# A fitted model's guesses for known or invented materials (not first-principles results)

crystal, space group, case, theory, remark, result
SnP2O7, Pa-3, -, ML-r2SCAN meta-GGA, -, high-frequency dielectric constant 2.54
FeGa3 deposited on a-HfSiO4, -, -, ML-r2SCAN meta-GGA, a learned potential made the glass, unrelaxed work of separation 0.48 J m⁻²
AgGaTe2, I-42d, -, ML-r2SCAN meta-GGA, without LO-TO splitting, highest phonon wavenumber at q = 0 (without LO–TO splitting) 200 cm-1
Hf5TiN6, P-3m1, (0001)-oriented surface, ML-r2SCAN meta-GGA, -, γ_surf 2.64 J m⁻²
Lu4Co13C4, Cmmm, -, ML-r2SCAN meta-GGA, -, enthalpy of formation -0.16 eV per atom
Al2Se3, Cc, Al on Se's site, ML-HSE06 hybrid DFT, further charges may be stable, (-1/0) defect level above the top of the valence band 2.14 eV
MnPd2F6, C2/m, -, ML-r2SCAN+U and HSE06, -, high-frequency dielectric constant 3.19
BaMn2SbP, Cmcm, -, ML-r2SCAN meta-GGA, -, average linear thermal expansion coefficient at room temperature 14.1 ppm/°C
"BiSc0.5Lu0.5O3/CaZrO3 heterojunction, coherently strained to (001)-oriented SrTiO3", -, -, an ML model of a dielectric-dependent hybrid + spin-orbit coupling, this method failed a lab check, valence band offset of the first layer with respect to the second layer 1.37 eV
glassy As37Ge31Te20S12, -, -, ML-r2SCAN+rVV10, a learned potential made the glass, formation energy 0.04 eV per atom
La2PdCo3, Pmm2, -, ML-r2SCAN meta-GGA, -, plasma frequency ω_p 2.00 eV
glassy Se65Ge27S8, -, -, ML-HSE06 hybrid DFT, a learned potential made the glass, predicted bandgap energy with band tails omitted 2.44 eV
CaLaMgTaO6, Pc, -, ML-r2SCAN+U, -, effective mass of electrons 3.1 m_0
SnAs3, P-1, -, ML-r2SCAN meta-GGA, without LO-TO splitting, highest phonon wavenumber at q = 0 (without LO–TO splitting) 251 cm-1
glassy CaO-doped SiO2 (14 mol% CaO), -, -, ML-r2SCAN+rVV10, a learned potential made the glass, formation energy -3.02 eV per atom
glassy Si0.6La0.34Sr0.06OxNy (N/(N+O) = 0.27), -, -, ML-r2SCAN meta-GGA, a learned potential made the glass, static relative permittivity ε_r 13.4
glassy Si0.65Y0.35OxNy (N/(N+O) = 0.31), -, -, ML-r2SCAN+rVV10, a learned potential made the glass, formation energy -2.67 eV per atom
ScB3S6, P63/m, Sc on the S site (ScS), ML-DD-RSH-CAM, further charges may be stable, (-1/0) defect level above the top of the valence band 2.94 eV
CaSnO3/LaAl0.75Y0.25O3 on PrScO3(001), -, -, an ML model of a dielectric-dependent hybrid + spin-orbit coupling, this method failed a lab check, valence band offset of the first layer with respect to the second layer -0.75 eV
BiAsSe2S, R3m, "(01-15) surface, from the bulk band edges", ML-r2SCAN+rVV10, -, valence band maximum below the vacuum level 5.18 eV
"glassy Ga2O3-SnO2-ZnO (37 mol% ZnO and 23.5 mol% Ga2O3, balance SnO2)", -, -, ML-r2SCAN+rVV10, a learned potential made the glass, density 5.89 g/cc
amorphous Si40P39Zn11Sn10 oxide, -, -, ML-r2SCAN+rVV10, a learned potential made the glass, density 2.94 g/cc
monolayer Sb2Te3 on ZrSiSe, -, -, ML-r2SCAN+rVV10, -, unrelaxed work of separation W_sep 0.31 J m⁻²
glassy S42Te33Ga25, -, -, ML-r2SCAN meta-GGA, a learned potential made the glass, static relative permittivity ε_r 18.5
"glassy Y2O3-ZrO2-SiO2 (31.4 mol% SiO2 and 25.8 mol% Y2O3, balance ZrO2)", -, -, ML-r2SCAN+rVV10, a learned potential made the glass, formation energy -3.58 eV per atom
glassy As53S30Ge17, -, -, ML-r2SCAN+rVV10, a learned potential made the glass, elastic modulus (E) 26.4 GPa
In0.375Ga0.625As/GaAs on InP(001), -, -, ML-HSE06 + spin-orbit coupling, this method failed a lab check, conduction band offset of the second layer with respect to the first layer 0.21 eV
P2(Se2O5)(SeO3), P-1, -, ML-r2SCAN meta-GGA, -, static dielectric constant κ 7.8
glassy Si0.94B0.06OxNy (N/(N+O) = 0.34), -, -, ML-r2SCAN+rVV10, a learned potential made the glass, formation energy -2.18 eV per atom
"glassy Y2O3-SiO2-Al2O3 (40.9 mol% Y2O3 and 16.5 mol% Al2O3, balance SiO2)", -, -, an ML model of a learned potential, -, density 4.07 g/cc
Bi2O2(SO4), Ccce, -, ML-r2SCAN meta-GGA, -, high-frequency dielectric constant 4.87
melt-quenched amorphous Ni70B28Zr2, -, -, ML-r2SCAN meta-GGA, a learned potential made the glass, formation energy -0.17 eV per atom